Every entry in this file is a machine-learned estimate of what the listed functional would return, not a calculated or measured result. Some random noise has been added.

The predicted total vacancy-dopant binding energy for the dopant-decorated vacancy Bi3MgV in silicon (remark: all defects neutral), using ML-HSE06, is about 7.31 eV.
Next is silicon containing Pt at a site normally held by Si and a single Cl atom replacing Si as nearest neighbours, where ML-HSE06 puts the pairing energy (isolated neutral defects minus neutral pair, positive if bound) at about 2.1 eV.
Turning to a pair of adjacent defects in SiGe (F-43m) comprising substitutional Al on the Ge site and the N_i defect, the ML-HSE06 binding energy (drop in energy from two distant neutral defects to one neutral pair) amounts to 1.7 eV.
Question: For the nearest-neighbour pair of a single Be atom replacing Si and the W_Ge substitutional defect in SiGe (F-43m), what is the binding energy (drop in energy from two distant neutral defects to one neutral pair) in ML-HSE06? Answer: -0.2 eV.
Within the ML-HSE06 approximation, the defect-defect binding energy for Bi on the Ge sublattice adjacent to interstitial Nb in Ge (remark: all defects neutral) takes the value 0.5 eV.
Note on Ba at a site normally held by Ge in the first coordination shell of an interstitial Au atom in Ge: complex binding energy (sum of the two neutral formation energies minus that of the neutral pair) with ML-HSE06 is 2.2 eV.
The ML-HSE06 functional places the neutral-state binding energy for a single Li interstitial with substitutional Re on the Si site as its nearest neighbour in silicon at about 1.4 eV.
